Surrogate-model predictions for real and hypothetical materials

Within ML-r2SCAN meta-GGA, trigonal HfSc$_8$SnP$_6$Se$_6$ [P-3m1] is found to have a spectral reflectance R(λ) at 650 nm of 36 %.

Within ML-r2SCAN meta-GGA, C14 Ta$_2$Ni$_3$Si is found to have a spectral reflectance R(λ) at 650 nm of 56 %.

tetragonal SrCo$_2$GeSb [I4mm] was studied in ML-r2SCAN meta-GGA, where its spectral reflectance R(λ) at 650 nm equals 45 %.

hexagonal Ti$_5$In$_4$SiNi$_3$Ge$_2$ [P-62m] was studied in ML-r2SCAN meta-GGA, where its spectral reflectance R(λ) at 650 nm equals 52 %.

tetragonal ordered SrLi$_6$Si$_{1.75}$Ge$_{0.25}$ [P4/mmm] was studied in ML-r2SCAN meta-GGA, where its spectral reflectance R(λ) at 650 nm equals 37 %.

Within ML-r2SCAN meta-GGA, monoclinic Ca$_8$Pd$_2$Bi [C2/m] is found to have a spectral reflectance R(λ) at 650 nm of 57 %.

Sr2MgNi4Zn3 [P-4m2] was studied in ML-r2SCAN meta-GGA, where its spectral reflectance R(λ) at 650 nm equals 64 %.

tetragonal TiNbAlCr [P4/mmm] was studied in ML-r2SCAN meta-GGA, where its spectral reflectance R(λ) at 650 nm equals 56 %.

Within ML-r2SCAN meta-GGA, orthorhombic SnTi$_2$Sb [Cmcm] is found to have a spectral reflectance R(λ) at 650 nm of 50 %.

cubic ZrRhZnAl [F-43m] was studied in ML-r2SCAN meta-GGA, where its spectral reflectance R(λ) at 650 nm equals 54 %.

LaPd5TlP2 [P4/mmm] was studied in ML-r2SCAN meta-GGA, where its spectral reflectance R(λ) at 650 nm equals 56 %.

Within ML-r2SCAN meta-GGA, Ti2Al4Fe3B10 [P6/mmm] is found to have a spectral reflectance R(λ) at 650 nm of 51 %.

Within ML-r2SCAN meta-GGA, Y3Ti8Mo2Au5 [I4/mmm] is found to have a spectral reflectance R(λ) at 650 nm of 57 %.

Within ML-r2SCAN meta-GGA, ScMn3Si2 [R3] is found to have a spectral reflectance R(λ) at 650 nm of 51 %.

Within ML-r2SCAN meta-GGA, hexagonal ScCoGe [P-62m] is found to have a spectral reflectance R(λ) at 650 nm of 48 %.

Within ML-r2SCAN meta-GGA, rhombohedral Ti$_2$Ga$_3$ [R-3] is found to have a spectral reflectance R(λ) at 650 nm of 52 %.

Within ML-r2SCAN meta-GGA, orthorhombic Cu$_6$MoSi [Pmm2] is found to have a spectral reflectance R(λ) at 650 nm of 60 %.

orthorhombic CaCu$_2$Al [Pnma] was studied in ML-r2SCAN meta-GGA, where its spectral reflectance R(λ) at 650 nm equals 66 %.

Within ML-r2SCAN meta-GGA, La6Ti5Zn9In10 [R3m] is found to have a spectral reflectance R(λ) at 650 nm of 55 %.

Within ML-r2SCAN+rVV10, rhombohedral CoPo$_2$PdSe$_6$ [R-3] is found to have a spectral reflectance R(λ) at 650 nm of 53 %.

Cr6RhIr5 [Immm] was studied in ML-r2SCAN meta-GGA, where its spectral reflectance R(λ) at 650 nm equals 61 %.

Within ML-r2SCAN meta-GGA, trigonal Sc$_{11}$Ga$_5$IrRu$_2$ [P31m] is found to have a spectral reflectance R(λ) at 650 nm of 51 %.

Mn3Zn9CuPd2Pt [F-43m] was studied in ML-r2SCAN meta-GGA, where its spectral reflectance R(λ) at 650 nm equals 60 %.

monoclinic KBa$_4$Mg$_5$Zn$_4$Cu$_3$ [C2/m] was studied in ML-r2SCAN meta-GGA, where its spectral reflectance R(λ) at 650 nm equals 68 %.

orthorhombic ordered YGa$_{0.5}$Al$_{0.5}$ [Amm2] was studied in ML-r2SCAN meta-GGA, where its spectral reflectance R(λ) at 650 nm equals 49 %.

Within ML-r2SCAN meta-GGA, tetragonal Mg$_3$HfRh$_4$ [P4/mmm] is found to have a spectral reflectance R(λ) at 650 nm of 56 %.

trigonal Mg$_2$IrGa$_6$ [P-3m1] was studied in ML-r2SCAN meta-GGA, where its spectral reflectance R(λ) at 650 nm equals 64 %.

hexagonal Ca$_2$PtCu$_3$ [P6$_3$/mmc] was studied in ML-r2SCAN meta-GGA, where its spectral reflectance R(λ) at 650 nm equals 59 %.

Y2ZnSn6 [Cmmm] was studied in ML-r2SCAN meta-GGA, where its spectral reflectance R(λ) at 650 nm equals 67 %.

tetragonal Nb$_2$MnMo$_8$ [I4/mcm] was studied in ML-r2SCAN meta-GGA, where its spectral reflectance R(λ) at 650 nm equals 63 %.

rhombohedral Pt$_3$SiSb$_3$ [R-3] was studied in ML-r2SCAN+rVV10, where its spectral reflectance R(λ) at 650 nm equals 53 %.

orthorhombic Pt$_8$Ga$_2$Te [Immm] was studied in ML-r2SCAN meta-GGA, where its spectral reflectance R(λ) at 650 nm equals 61 %.